Predictions of a model fitted to DFT for real and hypothetical materials:

With ML-r2SCAN meta-GGA, we obtain for a-ZrO2 with a largely disordered Al3Pb metal gate (remark: a learned potential made the glass; this method failed a lab check) an eWF of 3.64 eV.

With ML-r2SCAN meta-GGA, we obtain for crystalline NbAlN2 on amorphous HfO2 (remark: a learned potential made the glass; this method failed a lab check) an eWF of 3.92 eV.

Calculations on a-ZrO2 with a Fe3Ir metal gate with ML-r2SCAN meta-GGA (remark: a learned potential made the glass; this method failed a lab check) yield an eWF of 4.44 eV.

Calculations on a-HfO2 with a crystalline AuMo metal gate with ML-r2SCAN meta-GGA (remark: a learned potential made the glass; this method failed a lab check) yield an eWF of 4.38 eV.

Calculations on a-Al2O3 with a Bi3Cu metal gate with ML-r2SCAN meta-GGA (remark: a learned potential made the glass; this method failed a lab check) yield an eWF of 4.36 eV.

Calculations on a-Al2O3 with a crystalline AlIr metal gate with ML-r2SCAN meta-GGA (remark: a learned potential made the glass; this method failed a lab check) yield an eWF of 4.44 eV.

With ML-r2SCAN meta-GGA, we obtain for a-HfSiO4 with a V3Be metal gate, interfacial oxygen 7 nm⁻² (remark: a learned potential made the glass; this method failed a lab check) an eWF of 4.43 eV.

With ML-r2SCAN meta-GGA, we obtain for a-ZrO2 with a crystalline V3ScN4 metal gate (remark: a learned potential made the glass; this method failed a lab check) an eWF of 3.76 eV.

Calculations on a-HfSiO4 with a Mo3Ru metal gate with ML-r2SCAN meta-GGA (remark: a learned potential made the glass; this method failed a lab check) yield an eWF of 4.21 eV.

With ML-r2SCAN meta-GGA, we obtain for IrZn on amorphous SiO2 (remark: a learned potential made the glass; this method failed a lab check) an eWF of 3.99 eV.

Calculations on crystalline Pd3Co on amorphous HfO2 with ML-r2SCAN meta-GGA (remark: a learned potential made the glass; this method failed a lab check) yield an eWF of 4.96 eV.

With ML-r2SCAN meta-GGA, we obtain for a-ZrO2 with a crystalline Ti3ZrC4 metal gate, interfacial oxygen 7 nm⁻² (remark: a learned potential made the glass; this method failed a lab check) an eWF of 3.74 eV.

With ML-r2SCAN meta-GGA, we obtain for Ba3Ag on amorphous ZrO2 with 7 O/nm² between them (remark: a learned potential made the glass; this method failed a lab check) an eWF of 3.60 eV.

Calculations on a-ZrO2 with a BiGa metal gate with ML-r2SCAN meta-GGA (remark: a learned potential made the glass; this method failed a lab check) yield an eWF of 4.13 eV.

With ML-r2SCAN meta-GGA, we obtain for a-HfO2 with a crystalline lanthanum nitride metal gate (remark: a learned potential made the glass; this method failed a lab check) an eWF of 3.64 eV.

Calculations on a-SiO2 with a Ba3La metal gate with ML-r2SCAN meta-GGA (remark: a learned potential made the glass; this method failed a lab check) yield an eWF of 2.85 eV.